Estimated by a model fitted to DFT

## BaNb4O6(100)/orthorhombic perovskite BaTiO3(100) interface
ML-r2SCAN+rVV10 results
remark: this method failed a lab check: work of separation
work of separation per unit area: 3.7 J/m2

## TaB(010)/V3Si(110) interface
ML-r2SCAN+rVV10 results
work of separation per unit area: 5.5 J/m2

## Sc(0001) on SiC(10−10) (4H structure)
ML-r2SCAN+rVV10 results
remark: this method failed its lab check
interface separation energy: 4.1 J/m2

## SrMg(110)/RuO2(101) interface
ML-r2SCAN+rVV10 results
work of separation per unit area: 3.3 J/m2

## Ru5Si3(010)/AgScO2(01-12) interface
ML-r2SCAN+rVV10 results
remark: this method failed a lab check: work of separation
work of separation per unit area: 1.6 J/m2

## Ti3Se4(10-10)/PtSe2(0001) interface
ML-r2SCAN+rVV10 results
work of separation per unit area: 0.9 J/m2

## Re(0001)–NiSi2(111) interface
ML-r2SCAN+rVV10 results
remark: this method has passed no lab check, and failed one on pairs that react
interface separation energy: 4 J/m2

## Th(100)/ZnTiO3(10-14) interface
ML-r2SCAN+rVV10 results
remark: this method failed a lab check: work of separation
work of separation per unit area: 2.3 J/m2

## F-43m InSb(111)A on Fm-3m Mg2Sn(111)
ML-r2SCAN+rVV10 results
work of separation per unit area: 1 J/m2

## HfW2(110)/TiN(100) interface
ML-r2SCAN+rVV10 results
work of separation per unit area: 3.2 J/m2

## Mo3B2(201)/NiMnSb(110) interface
ML-r2SCAN+rVV10 results
work of separation per unit area: 3.4 J/m2

## TiRu(110)/ZrAl3(101) interface
ML-r2SCAN+rVV10 results
work of separation per unit area: 3.8 J/m2

## Pnma NiSi(011) on Pm-3m TmTl(100)
ML-r2SCAN+rVV10 results
work of separation per unit area: 3.4 J/m2

## YMg(100)/Ba3SnO(110) interface
ML-r2SCAN+rVV10 results
work of separation per unit area: 0.9 J/m2

## Fddd TiGe2(010) on P63/mmc Mg(10-11)
ML-r2SCAN+rVV10 results
work of separation per unit area: 1.6 J/m2

## PdAs2(100)/HfSi2(010) interface
ML-r2SCAN+rVV10 results
work of separation per unit area: 2.7 J/m2

## Ti6Ge5(110)/ThTe(110) interface
ML-r2SCAN+rVV10 results
work of separation per unit area: 2 J/m2

## Pm-3m NbIr3(100) on P63/mmc Na3Sb(0001)
ML-r2SCAN+rVV10 results
remark: this method failed a lab check: work of separation
work of separation per unit area: 1.7 J/m2

## Fm-3m NdTe(100) on Ia-3 AgSbF6(100)
ML-r2SCAN+rVV10 results
remark: this method failed a lab check: work of separation
work of separation per unit area: 2.6 J/m2

## Au(110)/cubic C(111) interface
ML-r2SCAN+rVV10 results
remark: this method failed a lab check: work of separation
work of separation per unit area: 1.5 J/m2

## LiZnP(110)/BaZrN2(001) interface
ML-r2SCAN+rVV10 results
work of separation per unit area: 0.7 J/m2

## MgTe2(110)/BaMgF4(010) interface
ML-r2SCAN+rVV10 results
work of separation per unit area: 0.3 J/m2

## tetragonal MoO2(101)/In(101) interface
ML-r2SCAN+rVV10 results
work of separation per unit area: 1.1 J/m2

## In(101)/orthorhombic CaSnO3(010) interface
ML-r2SCAN+rVV10 results
remark: this method failed a lab check: work of separation
work of separation per unit area: 1.1 J/m2